{"formula": "LaScO3/SrTi0.75Hf0.25O3 heterojunction, (001) orientation, at the in-plane lattice constant of BaSnO3", "xc": "an ML model of a dielectric-dependent hybrid + SOC", "remark": "this method failed a lab check", "valence band step from the second layer to the first layer [eV]": -0.22}
{"formula": "YSc0.5Al0.5O3/Sr0.5Ba0.5TiO3 heterojunction, (001) orientation, at the in-plane lattice constant of PbZrO3", "xc": "an ML model of a dielectric-dependent hybrid + SOC", "remark": "this method failed a lab check", "valence band step from the second layer to the first layer [eV]": -0.43}
{"formula": "SrTi0.75Sn0.25O3/NaNbO3 heterojunction, (001) orientation, at the in-plane lattice constant of LaScO3", "xc": "an ML model of a dielectric-dependent hybrid + SOC", "remark": "this method failed a lab check", "valence band step from the second layer to the first layer [eV]": -0.09}
{"formula": "NaSbO3/BiGaO3 heterojunction, (001) orientation, at the in-plane lattice constant of LaAlO3", "xc": "an ML model of a dielectric-dependent hybrid + SOC", "remark": "this method failed a lab check", "valence band step from the second layer to the first layer [eV]": -2.01}
{"formula": "β-In0.5Al0.5GaO3/β-Al0.25In0.25Ga1.5O3 heterojunction, (010) orientation, at the in-plane lattice constant of β-Al0.25Ga1.75O3", "xc": "an ML model of a dielectric-dependent hybrid + SOC", "remark": "this method failed a lab check", "valence band step from the second layer to the first layer [eV]": 0.21}
{"formula": "β-Ga1.25Al0.75O3/β-Al0.75In0.5Ga0.75O3 heterojunction, (−201) orientation, at the in-plane lattice constant of β-Al1.25Ga0.75O3", "xc": "an ML model of a dielectric-dependent hybrid + SOC", "remark": "this method failed a lab check", "valence band step from the second layer to the first layer [eV]": -0.50}
{"formula": "AgNbO3/PbTiO3 heterojunction, (001) orientation, at the in-plane lattice constant of SrTiO3", "xc": "an ML model of a dielectric-dependent hybrid + SOC", "remark": "this method failed a lab check", "valence band step from the second layer to the first layer [eV]": -0.23}
{"formula": "LaIn0.5Sc0.5O3/Pb0.5Ba0.5ZrO3 heterojunction, (001) orientation, at the in-plane lattice constant of PbSnO3", "xc": "an ML model of a dielectric-dependent hybrid + SOC", "remark": "this method failed a lab check", "valence band step from the second layer to the first layer [eV]": -0.58}
{"formula": "SrHf0.75Zr0.25O3/Pb0.5Ba0.5TiO3 heterojunction, (001) orientation, at the in-plane lattice constant of PbZr0.75Ti0.25O3", "xc": "an ML model of a dielectric-dependent hybrid + SOC", "remark": "this method failed a lab check", "valence band step from the second layer to the first layer [eV]": -1.26}
{"formula": "NaSbO3/Sr0.5Pb0.5Zr0.5Sn0.5O3 on La0.5Y0.5ScO3(001)", "xc": "an ML model of a dielectric-dependent hybrid + SOC", "remark": "this method failed a lab check", "valence band step from the second layer to the first layer [eV]": -1.30}
{"formula": "NaNbO3/KTaO3 heterojunction, (001) orientation, at the in-plane lattice constant of NdScO3", "xc": "an ML model of a dielectric-dependent hybrid + SOC", "remark": "this method failed a lab check", "valence band step from the second layer to the first layer [eV]": 0.21}
{"formula": "SrGeO3/PbTiO3 heterojunction, (001) orientation, at the in-plane lattice constant of PbTiO3", "xc": "an ML model of a dielectric-dependent hybrid + SOC", "remark": "this method failed a lab check", "valence band step from the second layer to the first layer [eV]": -1.00}
{"formula": "KTaO3/BaGe0.5Sn0.5O3 heterojunction, (001) orientation, at the in-plane lattice constant of SrTiO3", "xc": "an ML model of a dielectric-dependent hybrid + SOC", "remark": "this method failed a lab check", "valence band step from the second layer to the first layer [eV]": -0.25}
{"formula": "β-Ga0.75Al1.25O3/β-Ga1.5Al0.5O3 heterojunction, (010) orientation, at the in-plane lattice constant of β-Al1.25In0.25Ga0.5O3", "xc": "an ML model of a dielectric-dependent hybrid + SOC", "remark": "this method failed a lab check", "valence band step from the second layer to the first layer [eV]": -0.15}
{"formula": "CaHf0.75Sn0.25O3/NaTa0.25Nb0.75O3 on NdScO3(001)", "xc": "an ML model of a dielectric-dependent hybrid + SOC", "remark": "this method failed a lab check", "valence band step from the second layer to the first layer [eV]": -0.62}
{"formula": "β-AlGaO3/β-In0.5Al0.5GaO3 heterojunction, (001) orientation, at the in-plane lattice constant of β-Al1.25In0.5Ga0.25O3", "xc": "an ML model of a dielectric-dependent hybrid + SOC", "remark": "this method failed a lab check", "valence band step from the second layer to the first layer [eV]": -0.31}
{"formula": "β-Ga2O3/β-Ga1.75Al0.25O3 heterojunction, (−201) orientation, at the in-plane lattice constant of β-Al1.25In0.25Ga0.5O3", "xc": "an ML model of a dielectric-dependent hybrid + SOC", "remark": "this method failed a lab check", "valence band step from the second layer to the first layer [eV]": 0.02}
{"formula": "Ba0.5Pb0.5Hf0.25Sn0.75O3/Na0.5K0.5SbO3 heterojunction, (001) orientation, at the in-plane lattice constant of PbTiO3", "xc": "an ML model of a dielectric-dependent hybrid + SOC", "remark": "this method failed a lab check", "valence band step from the second layer to the first layer [eV]": 0.88}
{"formula": "BaGeO3/AgNbO3 heterojunction, (001) orientation, at the in-plane lattice constant of BaTiO3", "xc": "an ML model of a dielectric-dependent hybrid + SOC", "remark": "this method failed a lab check", "valence band step from the second layer to the first layer [eV]": -0.58}
{"formula": "β-AlGaO3/β-Al0.25In0.5Ga1.25O3 heterojunction, (001) orientation, at the in-plane lattice constant of β-Al1.5In0.25Ga0.25O3", "xc": "an ML model of a dielectric-dependent hybrid + SOC", "remark": "this method failed a lab check", "valence band step from the second layer to the first layer [eV]": -0.39}
{"formula": "PbTiO3/Ca0.5Pb0.5SnO3 on Ca0.5Pb0.5SnO3(001)", "xc": "an ML model of a dielectric-dependent hybrid + SOC", "remark": "this method failed a lab check", "valence band step from the second layer to the first layer [eV]": 0.39}
{"formula": "β-Ga1.5Al0.5O3/β-In0.5Al0.5GaO3 heterojunction, (−201) orientation, at the in-plane lattice constant of β-Al0.75Ga1.25O3", "xc": "an ML model of a dielectric-dependent hybrid + SOC", "remark": "this method failed a lab check", "valence band step from the second layer to the first layer [eV]": -0.49}
{"formula": "β-Ga2O3/β-AlGaO3 heterojunction, (010) orientation, at the in-plane lattice constant of β-In0.5Ga1.5O3", "xc": "an ML model of a dielectric-dependent hybrid + SOC", "remark": "this method failed a lab check", "valence band step from the second layer to the first layer [eV]": 0.03}
{"formula": "β-AlIn0.5Ga0.5O3/β-Al1.5Ga0.5O3 on β-Al0.5In0.25Ga1.25O3(001)", "xc": "an ML model of a dielectric-dependent hybrid + SOC", "remark": "this method failed a lab check", "valence band step from the second layer to the first layer [eV]": 0.33}